Crystal & Method & Remark & Barrier height Φ_Bn [eV] \\
\hline
La₂Ni₃/Ge(111) Schottky contact & ML-r²SCAN with HSE06 band edges & this method failed a lab check & 0.49 \\
Pt/O-terminated diamond(100) Schottky contact & ML-r²SCAN with HSE06 band edges & this method failed a lab check & 2.30 \\
CuGa₂/H-terminated diamond(111) Schottky contact & ML-r²SCAN with HSE06 band edges & this method failed a lab check & 4.89 \\
NbO on Si(001) & ML-r²SCAN with HSE06 band edges & this method failed a lab check & 0.44 \\
LaIr5 on InGaAs2(001) & ML-r²SCAN with HSE06 band edges & this method failed a lab check & -0.22 \\
PtAl2 on ZnTe(001) & ML-r²SCAN with HSE06 band edges & this method failed a lab check & 1.21 \\
ZrNi₂Si₂/AlN(0001) Schottky contact & ML-r²SCAN with HSE06 band edges & this method failed a lab check & 2.48 \\
PtSn on ZnSe(001) & ML-r²SCAN with HSE06 band edges & this method failed a lab check & 1.13 \\
YIr/GaP(100) Schottky contact & ML-r²SCAN with HSE06 band edges & this method failed a lab check & 0.88 \\
Ta₂AlC/Si(110) Schottky contact & ML-r²SCAN with HSE06 band edges & this method failed a lab check & 0.26 \\
ScIn₃/ZnO(0001) Schottky contact & ML-r²SCAN with HSE06 band edges & this method failed a lab check & -0.59 \\
VPd₃/ZnS(001) Schottky contact & ML-r²SCAN with HSE06 band edges & this method failed a lab check & 1.35 \\
Zr₃Cu₄Si₂/β-Ga₂O₃(100) Schottky contact & ML-r²SCAN with HSE06 band edges & this method failed a lab check & 0.14 \\
ZrCr₂/GaN(0001) Schottky contact & ML-r²SCAN with HSE06 band edges & this method failed a lab check & 0.57 \\
ZrNi on ZnO(10-10) & ML-r²SCAN with HSE06 band edges & this method failed a lab check & -0.28 \\
TaPd₂/6H-SiC(000-1) Schottky contact & ML-r²SCAN with HSE06 band edges & this method failed a lab check & 1.06 \\
Nb₃Pt/GaN(000-1) Schottky contact & ML-r²SCAN with HSE06 band edges & this method failed a lab check & 0.92 \\
Nb₆C₅/Si(110) Schottky contact & ML-r²SCAN with HSE06 band edges & this method failed a lab check & 0.35 \\
TiGa₃/AlSb(001) Schottky contact & ML-r²SCAN with HSE06 band edges & this method failed a lab check & 0.97 \\
Zr₃Cu₄Si₂/AlGaN₂(10-10) Schottky contact & ML-r²SCAN with HSE06 band edges & this method failed a lab check & 1.60 \\
TiRe/CdTe(001) Schottky contact & ML-r²SCAN with HSE06 band edges & this method failed a lab check & 0.46 \\
PdSb/β-Ga₂O₃(001) Schottky contact & ML-r²SCAN with HSE06 band edges & this method failed a lab check & 1.20 \\
YTe on Ge(001) & ML-r²SCAN with HSE06 band edges & this method failed a lab check & 0.45 \\
BeCu on Ge(001) & ML-r²SCAN with HSE06 band edges & this method failed a lab check & 0.59 \\